Machine-learning estimates, not calculations

{"compound": "tetragonal NbP(001)/rhombohedral KErTe2(11-20) stack", "method": "surrogate r2SCAN+rVV10", "remark": "this method failed a lab check: work of separation", "ideal work of separation [J/m^2]": 1.64}
{"compound": "Cmcm YSi(010) on I4/mmm La2BiO2(101)", "method": "surrogate r2SCAN+rVV10", "ideal work of separation [J/m^2]": 1.66}
{"compound": "P42/mnm TaO2(110) on Pm-3m FeRh(110)", "method": "surrogate r2SCAN+rVV10", "ideal work of separation [J/m^2]": 1.91}
{"compound": "P63/mmc Ti2AlN(0001) on Im-3 IrSb3(110)", "method": "surrogate r2SCAN+rVV10", "remark": "this method failed a lab check: work of separation", "ideal work of separation [J/m^2]": 3.39}
{"compound": "C15 YRh2(111)/hexagonal MoTe2(0001) stack", "method": "surrogate r2SCAN+rVV10", "remark": "this method failed a lab check: work of separation", "ideal work of separation [J/m^2]": 1.54}
{"compound": "P63/mmc Os(0001) on Pm-3m ThRh3(110)", "method": "surrogate r2SCAN+rVV10", "ideal work of separation [J/m^2]": 4.67}
{"compound": "orthorhombic LaRh(010)/rutile RuO2(100) stack", "method": "surrogate r2SCAN+rVV10", "ideal work of separation [J/m^2]": 3.13}
{"compound": "Fm-3m NiSi2(111) on Fm-3m Ni(100)", "method": "surrogate r2SCAN+rVV10", "ideal work of separation [J/m^2]": 3.94}
{"compound": "Cmc21 Si2N2O(110) on I-42d SiO2(110)", "method": "surrogate r2SCAN+rVV10", "ideal work of separation [J/m^2]": 4.12}
{"compound": "orthorhombic CaAg(010)/cubic BP(110) stack", "method": "surrogate r2SCAN+rVV10", "remark": "this method failed a lab check: work of separation", "ideal work of separation [J/m^2]": 1.64}
{"compound": "P63/mmc NiSb(10-10) on P63/mmc LiNbO2(0001)", "method": "surrogate r2SCAN+rVV10", "remark": "this method failed a lab check: work of separation", "ideal work of separation [J/m^2]": 0.88}
{"compound": "Fd-3m YIr2(110) on P-3m1 Mg3Nb6O11(11-20)", "method": "surrogate r2SCAN+rVV10", "remark": "this method failed a lab check: work of separation", "ideal work of separation [J/m^2]": 2.26}
{"compound": "cubic Ge(111)/tetragonal LaOF(101) stack", "method": "surrogate r2SCAN+rVV10", "ideal work of separation [J/m^2]": 1.21}
{"compound": "TaN(10-10) [P-6m2]/tetragonal Ba4As2O(101) stack", "method": "surrogate r2SCAN+rVV10", "remark": "this method failed a lab check: work of separation", "ideal work of separation [J/m^2]": 0.84}
{"compound": "tetragonal MoO2(100)/hexagonal Pm(0001) stack", "method": "surrogate r2SCAN+rVV10", "ideal work of separation [J/m^2]": 3.16}
{"compound": "tetragonal NbAs(103)/orthorhombic Ti6Ge5(010) stack", "method": "surrogate r2SCAN+rVV10", "ideal work of separation [J/m^2]": 2.57}
{"compound": "Fd-3m YRh2(111) on Pm-3m NdB6(111)", "method": "surrogate r2SCAN+rVV10", "ideal work of separation [J/m^2]": 2.73}
{"compound": "Ga(010) on Mo2C(101) (ζ-Fe2N structure)", "method": "surrogate r2SCAN+rVV10", "remark": "this method has passed no lab check, and failed one on pairs that react", "ideal work of separation [J/m^2]": 3.03}
{"compound": "Pc Ag2ZnSiS4(010) on P-3m1 Nd2O3(0001)", "method": "surrogate r2SCAN+rVV10", "ideal work of separation [J/m^2]": 0.91}
{"compound": "Cmc21 MoP2(111) on Fm-3m Ca(111)", "method": "surrogate r2SCAN+rVV10", "ideal work of separation [J/m^2]": 2.29}
{"compound": "rhombohedral InSe(0001)/cubic LiI(111) stack", "method": "surrogate r2SCAN+rVV10", "ideal work of separation [J/m^2]": 0.29}
{"compound": "orthorhombic Ag2BaSnSe4(001)/orthorhombic MoO3(100) stack", "method": "surrogate r2SCAN+rVV10", "ideal work of separation [J/m^2]": 0.31}
{"compound": "hexagonal NbSe2(0001)/tetragonal FePt(101) stack", "method": "surrogate r2SCAN+rVV10", "ideal work of separation [J/m^2]": 1.31}
{"compound": "cubic LaRu2(110)/orthorhombic Pd3Te2(010) stack", "method": "surrogate r2SCAN+rVV10", "ideal work of separation [J/m^2]": 2.84}